Q: What does ML-r²SCAN give for tetragonal Ca<sub>3</sub>AlO<sub>4</sub>F (space group I4/mcm)?
A: The widest phononic band gap is 166 cm-1.

Q: What does ML-r2SCAN+rVV10 give for tetragonal AgCuCdSnS<sub>4</sub> (space group I-4)?
A: The cohesive energy including spin-orbit coupling is 3.49 eV atom⁻¹.

Task: estimate the ML-r²SCAN result for rhombohedral Ca<sub>2</sub>P(BN<sub>2</sub>)<sub>2</sub>N (space group R3m).
Answer: atomisation energy per atom 5.62 eV atom⁻¹

Q: What does ML-r²SCAN give for tetragonal Ce<sub>3</sub>Si<sub>3</sub>TcRu<sub>3</sub>Pt<sub>3</sub> (space group I4<sub>1</sub>md)?
A: The −ε<sub>1</sub>/ε<sub>2</sub> at 633 nm is 0.02.